Learned estimates of DFT results for materials that may not exist:

ML-DFT (r2SCAN) run on (100) Cu2SiS3 surface (space group Imm2, No. 44) finished: ΔE_H* (r2SCAN) = -0.01 eV
ML-RPBE run on (001) Ti3BaAs2 surface (space group I4mm, No. 107) finished: energy of oxygen adsorption with the revised Perdew–Burke–Ernzerhof (RPBE) functional = -1.34 eV
ML-RPBE run on ZrRh (space group Cmcm), (010) surface finished: energy of nitrogen adsorption with the revised Perdew–Burke–Ernzerhof (RPBE) functional = -0.82 eV
ML-DFT (r2SCAN) run on CdGaSbTe (space group R3m), (11-20) surface finished: ΔE_H* (r2SCAN) = 0.62 eV
ML-RPBE run on VAs2O7 (space group Fdd2), (010) surface finished: energy of hydrogen adsorption with the revised Perdew–Burke–Ernzerhof (RPBE) functional = -0.74 eV
ML-RPBE run on (01-18) Cu17Sc2 surface (space group R-3m, No. 166) finished: OOH adsorption energy (RPBE) = 2.18 eV
an ML model of the study of adsorption in HSE06+D4 (starting from r2SCAN's structures) run on (100) SnAu2YSb surface (space group P2_1/m, No. 11) finished: CO adsorption energy (HSE06+D4) = -0.63 eV
ML-DFT (r2SCAN) run on (110) Rh2NiMgB surface (space group P4/mmm, No. 123) finished: ΔE_H* (r2SCAN) = -0.83 eV
ML-DFT (r2SCAN) run on (110) L21 GaNbCo2 surface finished: ΔE_N* (r2SCAN) = -2.01 eV
an ML model of the study of adsorption in HSE06+D4 (starting from r2SCAN's structures) run on (01-11) Zr2PaBa3O9 surface (space group P-3m1, No. 164) finished: energy of adsorption of hydrogen from D4-corrected HSE06 = -0.76 eV
an ML model of the study of adsorption in HSE06+D4 (starting from r2SCAN's structures) run on ZrGe2 (space group Cmcm), (021) surface finished: energy of adsorption of sulfur from D4-corrected HSE06 = -1.76 eV
ML-RPBE run on W3Cd2P (space group P4132), (110) surface finished: energy of hydrogen adsorption with the revised Perdew–Burke–Ernzerhof (RPBE) functional = -0.72 eV